Estimates for ideal, clean interfaces

We ran estimated r²SCAN+rVV10 on Ti3Al(10-10) deposited on Pd2Ge(11-21) and found that its work per unit area to separate the interface into two free surfaces is 3.78 J/m^2.
We ran estimated r²SCAN+rVV10 on TaAs(103) deposited on Li2Te(111) (remark: this method failed a lab check: work of separation) and found that its work per unit area to separate the interface into two free surfaces is 0.52 J/m^2.
When BiNbO4(010) deposited on Ba3V2O8(0001) is calculated with estimated r²SCAN+rVV10, the work per unit area to separate the interface into two free surfaces is 0.78 J/m^2.
When Bi2Se3(0001) deposited on Sc2O2S(0001) is calculated with estimated r²SCAN+rVV10, the work per unit area to separate the interface into two free surfaces is 0.25 J/m^2.